Surrogate-model predictions

## orthorhombic SrNbO3(010) grown on TiSi2(001) (Fddd)
ML-estimated r2SCAN+rVV10 results
ideal work of separation (W_sep): 2.53 J/m^2

## orthorhombic Pt2Ge3(100) grown on orthorhombic Ca2Si(100)
ML-estimated r2SCAN+rVV10 results
remark: this method failed a lab check: work of separation
ideal work of separation (W_sep): 2.28 J/m^2

## F-43m GaAs(100) on Pm-3m RbAu(100)
ML-estimated r2SCAN+rVV10 results
ideal work of separation (W_sep): 1.69 J/m^2

## orthorhombic BaAu2P4(001) grown on tetragonal ZrO2(100)
ML-estimated r2SCAN+rVV10 results
ideal work of separation (W_sep): 1.04 J/m^2